Machine-learning estimates, not calculations

Formula & Functional & Remark & Work of separation [J/m²] \\
\hline
Nb$_5$Ge$_3$(110) grown on CuRhO$_2$(10$\bar{1}$4) & estimated r2SCAN+rVV10 & this method failed a lab check: work of separation & 4.34 \\
LaSn$_3$(100) grown on Ca$_3$PN(100) & estimated r2SCAN+rVV10 & this method failed a lab check: work of separation & 1.43 \\